Machine-learned estimates follow: all values approximate what the named method would give, and none is a calculation or measurement. Some random noise has been added.

Our ML-estimated HSE06 hybrid DFT estimate of the E_b (isolated defects minus complex) for neutral pair from neutral constituents for a complex of a C dopant on a N site and an In dopant on a Ga site in gallium nitride (GaN) is 0.7 eV.
We report the ML-estimated HSE06 hybrid DFT complex binding energy for neutral defects (positive = bound) for the In vacancy paired with Pt in an interstitial position in bixbyite In$_2$O$_3$ (Ia-3) as 8.2 eV.
For the zirconium-platinum pair (Zr(Ge)–Pt(i)) in diamond-cubic Ge (Fd-3m), the binding energy Eb for neutral defects (energy released on pairing) expected from ML-estimated HSE06 hybrid DFT is about 2.70 eV.
With ML-estimated HSE06 hybrid DFT, the binding energy (positive if they attract) (between neutral defects) for the H_Si-Taᵢ associate in silicon-I is about 2.8 eV.
Going by ML-estimated HSE06 hybrid DFT, the binding energy Eb for neutral pair from neutral constituents (energy cost of separating the pair) for the Mn_Mo-Pd_Mo complex in 2H-molybdenum(IV) sulfide should be 0.59 eV.
For reference, the ML-estimated HSE06 hybrid DFT neutral-interstitial binding energy for Si containing oxygen at an interstitial site attached to a vacancy whose nearest neighbours include two P is 2.1 eV.
Next is nitrogen substituting for Si in the interfacial region of Y3Si5/SiGe(100) (remark: an idealized interface), where ML-estimated r2SCAN meta-GGA puts the segregation energy (negative when the best interface site is more stable than a site inside the semiconductor) at -2.46 eV.
Turning to a defect pair of silver at an interstitial site and substitutional arsenic (Ag_i–As_Ge) in diamond-cubic Ge, the ML-estimated HSE06 hybrid DFT binding energy (positive if they attract) (between neutral defects) amounts to -0.05 eV.
The ML-estimated HSE06 hybrid DFT data give the pair dissociation energy (energy needed to split the neutral pair into isolated neutral defects) for the titanium adatom and a single zirconium adatom in adjacent positions in the single-layer WSe2 lattice as about 2.46 eV.
The ML-estimated r2SCAN meta-GGA value of the dopant segregation energy (best interface site relative to the semiconductor interior, negative if the interface is preferred) for aluminum at a site normally held by Si at the junction of Mg and Si(110) (remark: an idealized interface) is about -1.0 eV.
Applied to the Rh(001)/baddeleyite-structured HfO2(-111) junction incorporating fluorine at a coverage of 0.67 ML (remark: not checked against measurements), ML-estimated r2SCAN meta-GGA gives the work of separation (relaxed, with the impurity staying on whichever surface gives the lower energy) as about 1.3 J/m2.
Here the pair binding energy for neutral defects (positive if bound) for the O–Ni complex (O_Si–Ni_i) in zinc-blende SiGe (F-43m, ordered alloy) is given by ML-estimated HSE06 hybrid DFT as 1.18 eV.
